1. Ibam Ba2ZnAs2(110) on I4/mmm Bi2O2Se(103): ML-r2SCAN+rVV10 (remark: this method failed a lab check) work of separation 0.8 J/m²